BaO-terminated cubic perovskite-structured BaTiO3(001) covered by Au(111) by ML-r2SCAN+rVV10 with HSE06 band edges -> n-type Schottky barrier 2.56 eV
Pd(001) on Li3PO4(010) (lithiophosphate structure) by ML-r2SCAN+rVV10 with HSE06 band edges -> n-type Schottky barrier 4.72 eV
M′-fergusonite-structured YTaO4(−111) covered by Ir(111) by ML-r2SCAN+rVV10 with HSE06 band edges -> n-type Schottky barrier 2.41 eV
fluorite-structured SrF2(110) covered by Pb(111) by ML-r2SCAN+rVV10 with HSE06 band edges -> n-type Schottky barrier 3.95 eV
Ga2O3(11−20) (corundum type) covered by Ag(111) by ML-r2SCAN+rVV10 with HSE06 band edges -> n-type Schottky barrier 0.59 eV
orthorhombic perovskite-structured NaTaO3(001) covered by V(110) by ML-r2SCAN+rVV10 with HSE06 band edges -> n-type Schottky barrier 0.03 eV
In2O3(110) (bixbyite type) covered by Ca(001) by ML-r2SCAN+rVV10 with HSE06 band edges -> n-type Schottky barrier -0.65 eV
rock salt-structured SrO(001) covered by Cr(110) by ML-r2SCAN+rVV10 with HSE06 band edges -> n-type Schottky barrier 1.60 eV
Ti-terminated tetragonal perovskite-structured PbTiO3(100) covered by Ga(010) by ML-r2SCAN+rVV10 with HSE06 band edges -> n-type Schottky barrier 0.82 eV
Ca(111) on Sn-ended SrSnO3(010) (orthorhombic perovskite structure) by ML-r2SCAN+rVV10 with HSE06 band edges -> n-type Schottky barrier -0.16 eV
Sr-terminated orthorhombic perovskite-structured SrHfO3(101) covered by Cu3Au(111) by ML-r2SCAN+rVV10 with HSE06 band edges -> n-type Schottky barrier 2.76 eV
Cu(111) on SiO2(001) (α-cristobalite structure) by ML-r2SCAN+rVV10 with HSE06 band edges -> n-type Schottky barrier 3.45 eV
Sn-terminated orthorhombic perovskite-structured SrSnO3(010) covered by Cu(111) by ML-r2SCAN+rVV10 with HSE06 band edges -> n-type Schottky barrier 1.02 eV
W(110) on ScPO4(100) (zircon structure) by ML-r2SCAN+rVV10 with HSE06 band edges -> n-type Schottky barrier 2.06 eV
Cu3Au(111) on Sb2O3(100) (valentinite structure) by ML-r2SCAN+rVV10 with HSE06 band edges -> n-type Schottky barrier 1.21 eV
orthorhombic perovskite-structured YAlO3(010) covered by Os(0001) by ML-r2SCAN+rVV10 with HSE06 band edges -> n-type Schottky barrier 4.08 eV
olivine-structured BeAl2O4(100) covered by Fe(110) by ML-r2SCAN+rVV10 with HSE06 band edges -> n-type Schottky barrier 4.70 eV
In(101) on Si3N4(0001) (α-silicon nitride structure) by ML-r2SCAN+rVV10 with HSE06 band edges -> n-type Schottky barrier 3.89 eV
orthorhombic perovskite-structured LaScO3(010) covered by CuZn(110) by ML-r2SCAN+rVV10 with HSE06 band edges -> n-type Schottky barrier 3.01 eV
fluorite-structured PbF2(111) covered by Rh(111) by ML-r2SCAN+rVV10 with HSE06 band edges -> n-type Schottky barrier 2.69 eV
TiAl(101) on NaTaO3(120) (orthorhombic perovskite structure) by ML-r2SCAN+rVV10 with HSE06 band edges -> n-type Schottky barrier -0.10 eV
Na(110) on Li3PO4(010) (lithiophosphate structure) by ML-r2SCAN+rVV10 with HSE06 band edges -> n-type Schottky barrier 2.73 eV
bismite-structured Bi2O3(−101) covered by K(110) by ML-r2SCAN+rVV10 with HSE06 band edges -> n-type Schottky barrier 0.53 eV
scheelite-structured BaWO4(001) covered by Ru(0001) by ML-r2SCAN+rVV10 with HSE06 band edges -> n-type Schottky barrier 2.04 eV
paratellurite-structured TeO2(101) covered by Co(0001) by ML-r2SCAN+rVV10 with HSE06 band edges -> n-type Schottky barrier 1.79 eV
M′-fergusonite-structured YTaO4(−111) covered by Pt(001) by ML-r2SCAN+rVV10 with HSE06 band edges -> n-type Schottky barrier 2.59 eV
scheelite-structured CaMoO4(001) covered by Ni(111) by ML-r2SCAN+rVV10 with HSE06 band edges -> n-type Schottky barrier 0.72 eV
Ir(001) on SiC(11−20) (4H structure) by ML-r2SCAN+rVV10 with HSE06 band edges -> n-type Schottky barrier 1.78 eV
Al2O3(100) (β-gallia type) covered by Sr(001) by ML-r2SCAN+rVV10 with HSE06 band edges -> n-type Schottky barrier 0.96 eV
orthorhombic perovskite-structured LaScO3(001) covered by Ga(010) by ML-r2SCAN+rVV10 with HSE06 band edges -> n-type Schottky barrier 2.17 eV
thortveitite-structured Sc2Si2O7(110) covered by La(111) by ML-r2SCAN+rVV10 with HSE06 band edges -> n-type Schottky barrier 1.21 eV
Mg-terminated cubic perovskite-structured KMgF3(001) covered by Ag(001) by ML-r2SCAN+rVV10 with HSE06 band edges -> n-type Schottky barrier 4.44 eV